Estimates, from a fitted model

# ML-estimated volume per atom [Å³]; ML-estimated melting point [K]
K2Mn3NiO8 | 13.3 1501
GdY | 33 1532
H4NiP4N2C4O10 | 12.4 714
Pd5B10Rh14 | 11.4 1572
Er3Ni5S19 | 18.3 1240
VFe2Ge | 11.8 1723
Mn2W9Ge8 | 14.8 1803
Al2VGa | 14.7 1495